Crystal & Space group & System & Theory & Remark & Result \\
\hline
tetragonal Ag$_{2}$SbAsSe$_{6}$ & P4$_{1}$, No. 76 & substitutional chlorine impurity at the selenium site ($\mathrm{Cl_{Se}}$) & ML-HSE06 & further charges may be stable & ε(0/+) − E$_{v}$ 0.75 eV \\
film of rhombohedral Sb(0001) on monoclinic BiVO$_{4}$(110) & - & - & ML-r2SCAN+rVV10 with HSE06 band edges & this method failed a lab check & Schottky barrier height for electrons 0.86 eV \\